formula, symmetry, functional, result
Nd2S3, Pbcn, ML-r2SCAN+rVV10, cohesive energy 6.0 eV/atom
CsZnInF6, #74, ML-r2SCAN shifted to the HSE06 gap, birefringence at long wavelengths 0.009